Neither calculated nor measured, every value below is a machine-learned model's estimate of what the named method would find. Some random noise has been added.

In this work, the pair binding strength (energy by which the neutral pair lies below its separate neutral constituents) for the B_i defect in the first coordination shell of Br on the N sublattice in GaN (P63mc) at the ML-HSE06 level is 0.1 eV.
In ML-r2SCAN, the separation energy per unit area (after relaxation, impurity kept on the side that minimizes the energy) associated with the In(101)-on-VC(001) (rock salt structure) interface carrying H at 7.0 atoms per nm² (remark: not checked against measurements) is 0.2 J/m².
At the ML-HSE06 level, the pair stabilization energy (energy saved by combining two neutral defects into a neutral complex) for P on the O sublattice in the first coordination shell of one Mn atom in an interstitial position in hafnon, HfSiO4 is 4.5 eV.
The table lists the ML-r2SCAN relaxed separation work (lower of the values for leaving the impurity on the film or on the substrate) for Al3Sc(111) on rutile-type MgF2(110) with an amount of F equivalent to 1 ML between them (remark: not checked against measurements) as 0.59 J/m2.
The ML-HSE06 data give the neutral complex binding energy for the nearest-neighbour pair of substitutional Li on the Ge site and Mn at an interstitial site in Ge (Fd-3m) as 3.0 eV.
The entry for Au on the La sublattice adjacent to the Co interstitial in rhombohedral LaAlO3 records the ML-HSE06 pair binding energy (neutral charge states, negative if unbound) as 5.1 eV.
